Values estimated by a neural network for possibly hypothetical materials (not calculations):

crystal & symmetry & functional & estimated electronic band gap [eV] \\
\hline
ScMnZn$_{11}$ & C2/m & ML-r²SCAN & 0.00 \\
Zr3Ni2Si3 & Cmcm & ML-r²SCAN & 0.00 \\
Sr3Ca3Pd4 & Amm2 & ML-r²SCAN & 0.00 \\
La3Sn2Si4 & C2/m & ML-r²SCAN & 0.00 \\